non-crystalline Ga–O–N (43.3 at.% Ga, 40.3 at.% O and 16.4 at.% N) | ML-DFT (r2SCAN) (remark: a learned potential made the glass) | static relative permittivity: 12.1
non-crystalline Mg–La–O–N (30.7 at.% Mg, 18.8 at.% La, 33.3 at.% O and 17.1 at.% N) | ML-DFT (r2SCAN) (remark: a learned potential made the glass) | static relative permittivity: 20.0
non-crystalline Hf27.5Zn8.7O63.8 | ML-DFT (r2SCAN) (remark: a learned potential made the glass) | static relative permittivity: 18.6
amorphous Si95Y5 oxynitride with 35% N | ML-DFT (r2SCAN) (remark: a learned potential made the glass) | static relative permittivity: 6.02